Compound  Space group  Functional  Vibrational energy at 0 K [meV/atom]
tetragonal Ni8Co14ScO31  No. 122  ML-r2SCAN+U  79
orthorhombic NbFeSr4O8  No. 65  ML-r2SCAN+U  52.9
tetragonal Cd2Ge7O16  No. 117  ML-r2SCAN meta-GGA  77
Ga3Se4  Amm2  ML-r2SCAN+rVV10  29.4
cubic Al16Rh7Mg6  No. 225  ML-r2SCAN meta-GGA  42.8
monoclinic FeMnOSe  No. 11  ML-r2SCAN meta-GGA  41.5
monoclinic KY3FeC6O12  No. 15  ML-r2SCAN+U  97
AcMnN2  C2  ML-r2SCAN meta-GGA  53.9
triclinic Tc2K2O7  No. 2  ML-r2SCAN meta-GGA  61.1
InAl26P27  F-43m  ML-r2SCAN+rVV10  56.7
ZrTi2Zn3N6  P3m1  ML-r2SCAN meta-GGA  65.7
rhombohedral CoMnGeTe4  No. 166  ML-r2SCAN meta-GGA  23.6